Within ML-r2SCAN on a learned potential's paths, Bi migration by the interstitial mechanism in Sc6Rh7Bi16 (Fm-3m) (path: the easiest) is found to have a migration energy of 0.6 eV.
Within ML-r2SCAN+U on a learned potential's paths, O vacancy diffusion in orthorhombic InTiO3 (Pnma, #62) (path: the easiest) is found to have a migration energy of 0.7 eV.
Within ML-HSE06 on a learned potential's paths, Sr vacancy diffusion in orthorhombic SrMnF4 (Cmc2_1, #36) (ion charge: 2, path: the easiest) is found to have a migration energy of 1.2 eV.
Within ML-HSE06 on a learned potential's paths, H vacancy diffusion in monoclinic C8H8K2O8Zn (C2/c, #15) (ion charge: 2, path: the easiest) is found to have a migration energy of 0.7 eV.
Sr migration by the interstitial mechanism in Sr2PtH6 (I4/mmm) (path: the easiest) was studied in ML-r2SCAN on a learned potential's paths, where its migration energy equals 1.1 eV.
Within ML-r2SCAN on a learned potential's paths, S vacancy diffusion in monoclinic LiY31Ge7Se14S11 (P2/m, #10) (path: the easiest) is found to have a migration energy of 3.0 eV.
Within ML-r2SCAN on a learned potential's paths, Pd vacancy diffusion in hexagonal PdCu6Ga (P-6m2, #187) (path: the easiest) is found to have a migration energy of 1.4 eV.
O vacancy diffusion in tetragonal Mn2Ti3SnO12 (P-42_1m, #113) (ion charge: -2, path: the easiest) was studied in ML-HSE06 on a learned potential's paths, where its migration energy equals 1.0 eV.
Diffusion of interstitial S in cubic Cd3ZnS4 (P-43m, #215) (path: the easiest) was studied in ML-HSE06 on a learned potential's paths, where its migration energy equals 0.6 eV.
N vacancy diffusion in tetragonal BeGaAlGeN4 (I-4, #82) (ion charge: -3, path: the easiest) was studied in ML-HSE06 on a learned potential's paths, where its migration energy equals 2.4 eV.
Within ML-r2SCAN on a learned potential's paths, diffusion of interstitial Ba in tetragonal Ba3Ti2O7 (I4/mmm, #139) (ion charge: 2, path: the easiest) is found to have a migration energy of 0.9 eV.
Cu vacancy diffusion in tetragonal CuP2S4 (P4_2/mbc, #135) (ion charge: 2, path: the easiest) was studied in ML-HSE06 on a learned potential's paths, where its migration energy equals 0.9 eV.
Within ML-HSE06 on a learned potential's paths, Li migration by the interstitial mechanism in NaLiHgBr4 (Imma) (charge: 1, path: the easiest) is found to have a migration energy of 0.1 eV.
Ge vacancy diffusion in orthorhombic CaNi6Ge2Ir2Pt (Cmc2_1, #36) (path: the easiest) was studied in ML-r2SCAN on a learned potential's paths, where its migration energy equals 1.5 eV.
Within ML-r2SCAN on a learned potential's paths, diffusion of interstitial Mo in cubic Na5TbMo4O16 (P-43m, #215) (ion charge: 2, path: the easiest) is found to have a migration energy of 1.2 eV.
Within ML-r2SCAN on a learned potential's paths, C vacancy diffusion in cubic TiC (Fm-3m, #225) (path: the easiest) is found to have a migration energy of 4.4 eV.